Estimated by a model fitted to DFT

compound, theory, remark, work of separation W_sep [J/m2]
ZnO (11-20) covered by Pd4S (100), surrogate r2SCAN+rVV10, this method failed a lab check: work of separation, 1.83
Au (110) covered by Zr2Si (211), surrogate r2SCAN+rVV10, -, 3.33
Fm-3m PbF2(110) on I-42d CdSiAs2(101), surrogate r2SCAN+rVV10, -, 0.41
ScNi2 (111) covered by TiSb2 (110), surrogate r2SCAN+rVV10, -, 3.01
Pnma Ru4Si3(001) on Cmcm YGe3(001), surrogate r2SCAN+rVV10, -, 2.79
Pm-3m SrHg(100) on Fm-3m ThSe(100), surrogate r2SCAN+rVV10, -, 0.9
Pm-3m HoRh(111) on P3221 SiO2(10-10), surrogate r2SCAN+rVV10, this method failed a lab check: work of separation, 3.15
Pbam Ti9Se2(010) on P63/mmc Sr(10-11), surrogate r2SCAN+rVV10, -, 1.44
NdSe (100) covered by Ti3AlC2 (0001), surrogate r2SCAN+rVV10, -, 2.09
Ti8C5 (0001) covered by CoSn2 (100), surrogate r2SCAN+rVV10, -, 3.02
TiSi2 (001) (Cmcm) covered by Ta4N5 (100), surrogate r2SCAN+rVV10, -, 2.28
CsICl2 (01-12) covered by CoAl (110), surrogate r2SCAN+rVV10, this method failed a lab check: work of separation, 1.56
Pt3Sn (111) on a B-terminated MoB2 (0001) substrate, surrogate r2SCAN+rVV10, "this method has passed no lab check, and failed one on pairs that react", 2.65
Th3N4 (0001) covered by PtSi (011), surrogate r2SCAN+rVV10, this method failed a lab check: work of separation, 2.21
P6/mmm YCu5(0001) on P-3m1 BaMg2As2(0001), surrogate r2SCAN+rVV10, this method failed a lab check: work of separation, 1.48
Ir(001) on Sn-ended CaSnO3(010) (orthorhombic perovskite structure), surrogate r2SCAN+rVV10, this method failed a lab check: a work of adhesion's change between two substrates, 2.59
SmSF (001) covered by YbHg (100), surrogate r2SCAN+rVV10, this method failed a lab check: work of separation, 1.8
R-3m KErS2(10-14) on P-1 Nb2Se9(001), surrogate r2SCAN+rVV10, -, 0.4
Zr5Si3 (10-10) covered by YGe (001), surrogate r2SCAN+rVV10, -, 2.69
BeS (110) covered by YPt3 (110), surrogate r2SCAN+rVV10, this method failed a lab check: work of separation, 1.69
ZnP2 (001) covered by HfB12 (100), surrogate r2SCAN+rVV10, this method failed a lab check: work of separation, 2.54
P63/mmc Ta4AlC3(0001) on I4/mcm W5Si3(101), surrogate r2SCAN+rVV10, -, 4.77
Cmcm DyCl3(001) on I-42d CuGaS2(110), surrogate r2SCAN+rVV10, -, 0.24
SnF3 (110) covered by Cr3Si (110), surrogate r2SCAN+rVV10, this method failed a lab check: work of separation, 2.75